{"formula": "Rh(111) on NiSi2(110) (fluorite structure)", "xc": "ML-r²SCAN+rVV10", "remark": "this method failed a lab check", "work of separation W_sep [J m-2]": 4.61}